yttrium in aluminum at 700 K by ML-r²SCAN -> grain boundary segregation free energy -0.9 eV
rhombohedral Y₈SbV₄S₃ [R3̄m] by ML-r²SCAN -> incompressibility 68 GPa
amorphous 57.6Al₂O₃-30.5SiO₂-11.9P₂O₅ (mol%) by ML-r²SCAN+rVV10 (remark: a learned potential made the glass) -> Young's modulus E 110 GPa
ZnSe₂(110) on KLuS₂(0001) by ML-r²SCAN+rVV10 with HSE06 band edges -> valence band offset ΔE_v (positive if lower in KLuS₂) -0.7 eV
R-3c Cr2O3(0001) on P63/mmc Na3P(0001) by ML-r²SCAN+rVV10 with HSE06 band edges -> valence band offset ΔE_v (positive if lower in Na₃P) -1.8 eV
Al₀.₃₇₅Ga₀.₆₂₅As/In₀.₇₅Al₀.₁₂₅Ga₀.₁₂₅As₀.₀₆₂₅P₀.₉₃₇₅ heterostructure, (001) orientation, at the in-plane lattice constant of GaAs by ML-HSE06 with spin–orbit coupling (remark: this method failed a lab check) -> valence band offset ΔE_v (positive if lower in In₀.₇₅Al₀.₁₂₅Ga₀.₁₂₅As₀.₀₆₂₅P₀.₉₃₇₅) 0.2 eV
orthorhombic BaAg₂S₂ [Pnma] by ML-r²SCAN+rVV10 (remark: without LO-TO splitting) -> ω_max(Γ) 278 cm-1
orthorhombic lead sesquioxide (Pb₂O₃) [Pnma] by ML-r²SCAN -> formation enthalpy -1.0 eV/atom
amorphous 21.2Ta₂O₅-42.4HfO₂-27.9GeO₂-8.5SrO (mol%) by ML-r²SCAN+rVV10 (remark: a learned potential made the glass) -> Young's modulus E 95 GPa
a-W₅₁Sb₁₄Se₁₆Te₁₉ by ML-r²SCAN with HSE06's shift (remark: a learned potential made the glass; this method failed a lab check) -> estimated E_g (Tauc) 1.7 eV
amorphous Ge21Te79 by ML-r²SCAN+D3 (remark: a learned potential made the glass) -> formation energy 0.1 eV/atom
triclinic C₁₆H₁₂Cl₃NO₄ [P1] by ML-r²SCAN+rVV10 -> formation enthalpy -0.2 eV/atom